Compound & Symmetry & Theory & Remark & Result \\
\hline
ZnO/In$_{0.25}$Ga$_{0.75}$N heterojunction, coherently strained to (0001)-oriented GaN & - & ML-HSE06 with spin–orbit coupling & this method failed a lab check & CBO (In$_{0.25}$Ga$_{0.75}$N relative to ZnO) -0.3 eV \\
Ba2SbTe3Rh3O15 & P-1 & ML-HSE06 & - & predicted VBM–CBM gap 3.0 eV \\